Within ML-DFT-r2SCAN, amorphous Al58Sr19Y15As8 oxide (remark: a learned potential made the glass) is found to have a formation energy of -3.18 eV/atom. PtMg3Lu4 (P4/mmm) was studied in ML-DFT-r2SCAN, where its shear modulus equals 31.5 GPa. the Tl(0001)/1L InSe junction was studied in ML-r2SCAN+rVV10 with HSE06 band edges (remark: this method failed a lab check), where its electron barrier equals 0.04 eV. Within an ML model of the study of adsorption in HSE06 (starting from r2SCAN+rVV10's structures), the (30-1) surface of TlCrGeS3 (P21/m) is found to have an adsorption energy of S by HSE06 of 0.35 eV. the CdP$_{2}$(110)/ferroelectric orthorhombic HfO$_{2}$(210) interface was studied in ML-r2SCAN+rVV10 with HSE06 band edges, where its valence offset (film less substrate) equals 2.99 eV. magnesium germanium nitride (R$\bar{3}$m) was studied in ML-GW (G₀W₀@r2SCAN), where its estimated band gap equals 4.22 eV. a solid solution of chromium in gold at a temperature of 600 K was studied in ML-DFT-r2SCAN, where its free energy of segregation to grain boundaries equals -0.10 eV. Within ML-DD-r2SCANH with spin-orbit coupling, Na$_{2}$LaBiS$_{4}$ (P2/m) is found to have an estimated band gap of 2.65 eV.